Surrogate-model predictions

{"compound": "wurtzite GaN", "system": "complex of Mg replacing a Ga atom and Si replacing a N atom", "method": "estimated HSE06", "binding energy associated with Mg_Ga(0) + Si_N(+5) → Mg_Ga–Si_N(+5) [eV]": 3.71}
{"compound": "diamond-cubic Ge", "space_group": "Fd-3m", "system": "S-on-Ge substitution and Mn on the Ge sublattice on neighbouring sites", "method": "ML-HSE06", "E_B (neutral) [eV]": 1.18}
{"compound": "MoS2", "space_group": "P63/mmc", "system": "Ta in interstitial configuration in the +2 charge state, bulk 2H", "method": "ML-predicted HSE06", "long-range migration barrier [eV]": 1.57}
{"compound": "beta-Ga2O3", "space_group": "C2/m", "system": "La on Ga's site next to interstitial Fe", "method": "ML-HSE06", "charge-neutral pair binding energy [eV]": 0.16}